K2PtCl6(100) [Fm-3m] on top of Sb2Te2Se(0001) [R-3m]; ML-r²SCAN+rVV10 (remark: this method failed a lab check); work of separation: 0.2 J/m²
Pt2Si(100) [I4/mmm] on top of SrBiO3(010) [P2_1/c]; ML-r²SCAN+rVV10 (remark: this method failed a lab check); work of separation: 2.2 J/m²